Q: What does ML-r²SCAN give for the (151) surface of MgHfZn3 in Cmcm?
A: The average surface stress (f_xx + f_yy)/2 (positive in tension) is 1.24 N/m.

Task: estimate the ML-r²SCAN result for Al4Au2CuPtSi2 in I4/mmm.
Answer: mean atomic volume 16.4 Å3/atom

Q: What does ML-r2SCAN+rVV10 give for R-3m MgCN2(01-12) on I-42d CuGaSe2(101)?
A: The shortest nearest-neighbour distance across the interface is 2.05 Å.

Task: estimate the ML-r²SCAN result for NiRhSi3 in I4mm.
Answer: lowest plasmon energy 20.8 eV

Q: What does ML-r²SCAN give for C4Ca2HgMgO12 in P1?
A: The largest gap in the phonon spectrum is 272 cm-1.

Q: What does ML-r2SCAN with HSE06 band edges give for the interface between VP and AlGaAs2(110) (remark: this method failed a lab check)?
A: The Schottky barrier to the valence band is 0.86 eV.

Q: What does ML-r²SCAN give for Mg4P6Li12Se in I-43m?
A: The thin-film piezo coefficient e31f (max.) is 0.125 C m⁻².

Task: estimate the ML-r2SCAN shifted to the HSE06 gap result for LaLi2N4Tc in Pmn21.
Answer: real part of the refractive index for E ∥ c at 589 nm 2.77